# Machine-learning estimates for materials that may not exist

Ca6InCr(BO3)6 in Pbca by ML-r²SCAN+U and HSE06 -> total infrared absorption intensity 24564 km/mol
Ti4GeC2P in Pmm2 by ML-r²SCAN -> ε$_{2}$^inter(3 eV) 14.6
tetragonal YTaRh$_{2}$ in P4/mmm by ML-r²SCAN -> ε$_{2}$^inter(1.5 eV) 22.3
tetragonal Ni$_{2}$MnGa in I4/mmm by ML-r²SCAN -> phonon free energy at 298 K -7 meV atom⁻¹